Surrogate-model predictions

Task: estimate the ML-r2SCAN+rVV10 result for the TiRu(100) [Pm-3m]/magnesium selenide (100) [Fm-3m] interface (remark: this method failed a lab check: work of separation).
Answer: work of interfacial separation 1.84 J m⁻²